Within ML-r2SCAN+rVV10 with HSE06 band edges, the AgMg(110)–ZrO2-terminated cubic perovskite-type BaZrO<sub>3</sub>(001) interface is found to have an electron barrier of 0.91 eV. Within ML-r2SCAN+rVV10 with HSE06 band edges, the Tl(0001)–ilmenite-type ZnTiO<sub>3</sub>(0001) interface is found to have an electron barrier of 1.70 eV. Within ML-r2SCAN+rVV10 with HSE06 band edges, the CoAl(110)–berlinite-type AlPO<sub>4</sub>(10−12) interface is found to have an electron barrier of 2.89 eV. Within ML-r2SCAN+rVV10 with HSE06 band edges, the Ag(001)–X1 oxyorthosilicate-type La<sub>2</sub>SiO<sub>5</sub>(−101) interface is found to have an electron barrier of 2.81 eV. the Au(111)–TiO2-terminated cubic perovskite-type SrTiO<sub>3</sub>(001) interface was studied in ML-r2SCAN+rVV10 with HSE06 band edges, where its electron barrier equals 0.87 eV. the Ti(0001)–rock salt-type BaO(110) interface was studied in ML-r2SCAN+rVV10 with HSE06 band edges, where its electron barrier equals -0.16 eV. Within ML-r2SCAN+rVV10 with HSE06 band edges, the Ni(111)–wolframite-type InTaO<sub>4</sub>(010) interface is found to have an electron barrier of 1.87 eV. Within ML-r2SCAN+rVV10 with HSE06 band edges, the Os(0001)–zircon-type HfSiO<sub>4</sub>(101) interface is found to have an electron barrier of 3.99 eV. the Sn(100)–Ga<sub>2</sub>O<sub>3</sub>(010) (β-gallia type) interface was studied in ML-r2SCAN+rVV10 with HSE06 band edges, where its electron barrier equals 0.98 eV. the Rh(001)–scheelite-type BaWO<sub>4</sub>(001) interface was studied in ML-r2SCAN+rVV10 with HSE06 band edges, where its electron barrier equals 2.35 eV. the In(101)–Ca-terminated orthorhombic perovskite-type CaTiO<sub>3</sub>(010) interface was studied in ML-r2SCAN+rVV10 with HSE06 band edges, where its electron barrier equals 0.70 eV. Within ML-r2SCAN+rVV10 with HSE06 band edges, the Re(0001)–antifluorite-type Na<sub>2</sub>O(111) interface is found to have an electron barrier of 2.60 eV. the V(110)–delafossite-type CuAlO<sub>2</sub>(01−12) interface was studied in ML-r2SCAN+rVV10 with HSE06 band edges, where its electron barrier equals 1.74 eV. Within ML-r2SCAN+rVV10 with HSE06 band edges, the Ce(001)–valentinite-type Sb<sub>2</sub>O<sub>3</sub>(100) interface is found to have an electron barrier of 0.65 eV. Within ML-r2SCAN+rVV10 with HSE06 band edges, Al(001) on Li2O(111) (antifluorite structure) is found to have an electron barrier of 5.00 eV. the W(110)–scheelite-type BaWO<sub>4</sub>(101) interface was studied in ML-r2SCAN+rVV10 with HSE06 band edges, where its electron barrier equals 1.73 eV. the Ir(111)–fluorite-type PbF<sub>2</sub>(110) interface was studied in ML-r2SCAN+rVV10 with HSE06 band edges, where its electron barrier equals 2.93 eV. Within ML-r2SCAN+rVV10 with HSE06 band edges, the Pt(111)–TiO<sub>2</sub>(110) (brookite type) interface is found to have an electron barrier of 0.83 eV. Within ML-r2SCAN+rVV10 with HSE06 band edges, the Cu<sub>3</sub>Au(111)–HfO<sub>2</sub>(−111) (baddeleyite type) interface is found to have an electron barrier of 2.10 eV. Within ML-r2SCAN+rVV10 with HSE06 band edges, the Cu<sub>3</sub>Au(111)–bismite-type Bi<sub>2</sub>O<sub>3</sub>(−101) interface is found to have an electron barrier of 1.58 eV. Within ML-r2SCAN+rVV10 with HSE06 band edges, K(110) on Nb2O5(111) (B-type pentoxide structure) is found to have an electron barrier of 0.23 eV. Within ML-r2SCAN+rVV10 with HSE06 band edges, the Sb(0001)–BN(0001) (layered boron nitride type) interface is found to have an electron barrier of 3.21 eV. the Sb(0001)–fluorite-type BaF<sub>2</sub>(111) interface was studied in ML-r2SCAN+rVV10 with HSE06 band edges, where its electron barrier equals 4.17 eV. Cu(111) on Sn-ended CaSnO3(010) (orthorhombic perovskite structure) was studied in ML-r2SCAN+rVV10 with HSE06 band edges, where its electron barrier equals 1.44 eV.